The (01-2) surface of Ba2Mg2TiSi3O12 (P-1) (from the bulk band edges) was studied in ML-r2SCAN, where its ionization energy equals 6.99 eV.
Within ML-HSE06, the (01-1) surface of NbTl6VO8 (P1) (from the bulk band edges) is found to have an ionization energy of 5.49 eV.
Within ML-HSE06, the (001) CuNb2O6 surface (P2_1/c) (from the bulk band edges) is found to have an ionization energy of 8.80 eV.
the (01-3) C13H12HgN8 surface (P-1) (from the bulk band edges) was studied in ML-r2SCAN, where its ionization energy equals 6.21 eV.
The (112) surface of K3V(O2)4 (I-42m) (from the bulk band edges) was studied in ML-r2SCAN, where its ionization energy equals 4.55 eV.
the (111) VO2 surface (C2/c) (from the bulk band edges) was studied in ML-r2SCAN, where its ionization energy equals 6.08 eV.
the (02-21) Ba3AlAsP3 surface (P3_2) (from the bulk band edges) was studied in ML-r2SCAN+rVV10, where its ionization energy equals 3.34 eV.
the (001) Mn2V3Sb5At2O19 surface (C2) (from the bulk band edges) was studied in ML-HSE06, where its ionization energy equals 6.15 eV.
Within ML-r2SCAN+U, the (110) surface of Ti4Zn2PtO11 (P42/mnm) (from the bulk band edges) is found to have an ionization energy of 5.97 eV.
the (11-20) BiInSe3 surface (R3m) (from the bulk band edges) was studied in ML-HSE06, where its ionization energy equals 5.72 eV.
Within ML-HSE06, the (110) Ca3AsI3 surface (I4_132) (from the bulk band edges) is found to have an ionization energy of 5.46 eV.
The (10-1) surface of C18H6S3 (P21) (from the bulk band edges) was studied in ML-r2SCAN+rVV10, where its ionization energy equals 5.24 eV.
Within ML-r2SCAN+rVV10, the (110) Au2SeS2 surface (I4_1md) (from the bulk band edges) is found to have an ionization energy of 5.76 eV.
Within ML-r2SCAN+U, the (101) La3Si2O8 surface (P2_1/c) (from the bulk band edges) is found to have an ionization energy of 3.29 eV.
the (111) rocksalt KF surface (from the bulk band edges) was studied in ML-HSE06, where its ionization energy equals 7.44 eV.
the (510) Ag2HfSe2S surface (Cmc2_1) (from the bulk band edges) was studied in ML-HSE06, where its ionization energy equals 6.20 eV.
the (103) Hg5Hf4S13 surface (I4/mmm) (from the bulk band edges) was studied in ML-r2SCAN+rVV10, where its ionization energy equals 5.94 eV.
the (110) Ag3NbO4 surface (P-1) (from the bulk band edges) was studied in ML-HSE06, where its ionization energy equals 6.02 eV.
the (11-1) CuP2O6 surface (C2/c) (from the bulk band edges) was studied in ML-r2SCAN, where its ionization energy equals 8.10 eV.
Within ML-HSE06, the (210) CaS2 surface (Pna2_1) (from the bulk band edges) is found to have an ionization energy of 5.41 eV.
Within ML-r2SCAN, the (110) Sc2IrO6 surface (P4_2/mnm) (from the bulk band edges) is found to have an ionization energy of 6.87 eV.
the (001) IrFe(SO4)F·2H2O surface (P2_1/m) (from the bulk band edges) was studied in ML-r2SCAN+U, where its ionization energy equals 5.40 eV.
The (10-10) surface of Li2ThF6 (P321) (from the bulk band edges) was studied in ML-r2SCAN, where its ionization energy equals 9.15 eV.
the (101) In4SnSb2S surface (I-42m) (from the bulk band edges) was studied in ML-HSE06, where its ionization energy equals 4.85 eV.
the (10-10) Mn2HfTe4 surface (P-3m1) (from the bulk band edges) was studied in ML-r2SCAN+rVV10, where its ionization energy equals 5.23 eV.
Within ML-r2SCAN+U+rVV10, the (411) surface of Cs3CoI5 (I4/mcm) (from the bulk band edges) is found to have an ionization energy of 5.75 eV.
the (101) YPaO4 surface (I4_1/amd) (from the bulk band edges) was studied in ML-HSE06, where its ionization energy equals 6.99 eV.
the (-111) C7H9I4Hg2PO surface (P-1) (from the bulk band edges) was studied in ML-HSE06, where its ionization energy equals 6.45 eV.
Within ML-HSE06, the (101) In2GeSe surface (I-42d) (from the bulk band edges) is found to have an ionization energy of 5.09 eV.
Within ML-HSE06, the (110) C8H9N3O surface (P-1) (from the bulk band edges) is found to have an ionization energy of 6.08 eV.
The (100) surface of Si2N3H (Cmc21) (from the bulk band edges) was studied in ML-HSE06, where its ionization energy equals 7.83 eV.
Within ML-HSE06, the (100) ZnN2O2F4 surface (C2/m) (from the bulk band edges) is found to have an ionization energy of 7.82 eV.